Approximate values: calculated results with some random noise added.

Method: approximate DFT-HSE06; property: migration barrier (within the (0 0 1) plane); structure: Mn migration by the interstitial mechanism in AlN (P63mc, wurtzite, charge +1) (remark: The lowest form's or the saddle's largest moves, in the smaller cell and then in HSE06, add up to over 0.8 Å, so HSE06's value is less sure; At the highest saddle the closed shell isn't the lowest electronic state; If the spin changes on the way, to 4 unpaired electrons, the barrier in r2SCAN could be as low as 0.92 eV; If the spin changes on the way, to 4 unpaired electrons, the barrier in HSE06 could be as low as 0.72 eV; If the spin changes on the way, to 2 unpaired electrons, the barrier in r2SCAN in the smaller cell could be as low as 1.69 eV); value: 3.0 eV.
Approximate DFT-HSE06 predicts the migration barrier (in all three dimensions) for the chlorine–vacancy pair moving on the sulfur sublattice in zinc-blende SZn (F-43m, #216, q=+1) to be 3.01 eV.
Method: approximate DFT-r2SCAN; property: migration barrier (in all three dimensions); structure: La migration by the interstitial mechanism in BAs (F-43m, zinc-blende, charge +3) (remark: r2SCAN's barrier changed by -0.31 eV from the smaller supercell to the larger, so it may not be converged in the cell's size; The final single points moved r2SCAN's barrier by +0.19 eV, so it depends on the k-points, or on which electronic state a run finds); value: 2.17 eV.
Approximate DFT-r2SCAN migration barrier (along [1 1 0]) for S migration by the interstitial mechanism in GeO2 (P42/mnm, rutile, charge +2): about 2.07 eV.
This section concerns the fluorine–vacancy pair moving on the oxygen sublattice in zircon-type O4SiZr (I41/amd, #141, q=+1) (remark: At the highest saddle the closed shell isn't the lowest electronic state), whose migration barrier (in all three dimensions) in approximate DFT-r2SCAN is 4.80 eV.
The approximate DFT-HSE06 result for the migration barrier (in all three dimensions) of the bismuth–vacancy pair moving on the silicon sublattice in diamond-cubic Si (Fd-3m, #227, q=-1, unpaired electrons: 2) (remark: If the spin changes on the way, to 0 unpaired electrons, the barrier in r2SCAN could be as low as 1.65 eV; If the spin changes on the way, to 0 unpaired electrons, the barrier in HSE06 could be as low as 1.52 eV) is 1.64 eV.
For As migration by the interstitial mechanism in CdTe (F-43m, zinc-blende, charge -1), the migration barrier (in all three dimensions) at the approximate DFT-r2SCAN level of theory is 0.4 eV.
Based on approximate DFT-r2SCAN, the migration barrier (along [0 0 1]) for diffusion of interstitial potassium in rutile GeO2 (P42/mnm, #136, q=+1) is estimated at 0.6 eV.
In this work, the migration barrier (along [0 0 1]) for diffusion of interstitial fluorine in rutile O2Sn (P42/mnm, #136, q=-1) at the approximate DFT-r2SCAN level is about 0.5 eV.
Within the approximate DFT-HSE06 approximation, the migration barrier (along [0 1 0]) for diffusion of interstitial boron in β-Ga2O3 (C2/m, #12, q=+3) takes the value about 1.3 eV.
Checked the approximate DFT-r2SCAN migration barrier (within the (0 0 1) plane) for diffusion of interstitial hafnium in ordered zinc-blende In0.5Ga0.5As (P-4m2, #115, q=+2) and got about 1.4 eV.
Entry for W migration by the interstitial mechanism in Si2N2O (Cmc21, orthorhombic, charge +2, unpaired electrons: 2) (remark: If the spin changes on the way, to 4 unpaired electrons, the barrier in r2SCAN could be as low as 0.76 eV; If the spin changes on the way, to 4 unpaired electrons, the barrier in HSE06 could be as low as 0.77 eV): approximate DFT-r2SCAN migration barrier (along [0 0 1]) = 1.08 eV.
When diffusion of interstitial tin in wurtzite OZn (P63mc, #186, q=+4) (remark: r2SCAN's barrier changed by +0.32 eV from the smaller supercell to the larger, so it may not be converged in the cell's size; In r2SCAN another form that isn't compact lies up to 0.3 eV below the one that the barrier counts from) is treated with approximate DFT-r2SCAN, the migration barrier (within the (0 0 1) plane) is about 1.91 eV.
Within approximate DFT-HSE06, the migration barrier (in all three dimensions) for diffusion of interstitial vanadium in bixbyite In2O3 (Ia-3, #206, q=+3, unpaired electrons: 2) comes to about 1.74 eV.
Checked the approximate DFT-r2SCAN migration barrier (in all three dimensions) for diffusion of interstitial iron in anatase O2Ti (I41/amd, #141, q=+3, unpaired electrons: 5) and got about 1.2 eV.
Using approximate DFT-r2SCAN, we find that the migration barrier (within the (0 0 1) plane) for diffusion of interstitial tin in ordered zinc-blende In0.5Ga0.5As (P-4m2, #115, q=+2) (remark: In r2SCAN a form with the displaced host atom further from the guest, or the host further rearranged, lies up to 0.1 eV below the lowest compact form) is about 0.4 eV.
